Compound  Symmetry  Method  Imaginary permittivity ε″ at 633 nm
Bi2Ni7  R-3m, no. 166  ML-r²SCAN  22
Ca2InP3Pd7  I-4m2, no. 119  ML-r²SCAN  16
Be3CuGe4Sc3Y  Cmcm, no. 63  ML-r2SCAN+rVV10  17
Mg4Ni4Pt5  I4/m, no. 87  ML-r²SCAN  22
Ge4In2Zr3  C2/m, no. 12  ML-r²SCAN  25
AlCo6In  P4/mmm, no. 123  ML-r²SCAN  18
Cd3Tb  P63/mmc, no. 194  ML-r²SCAN  15
Ba2CaPd2  Immm  ML-r²SCAN  11
AuCa4Cu3  Pmm2, no. 25  ML-r²SCAN  10
Al2RhS4  Imma, no. 74  ML-r²SCAN  3
Y2FeAuC  P4/mmm  ML-r²SCAN  14
CeNi6  P4/nbm, no. 125  ML-r²SCAN  28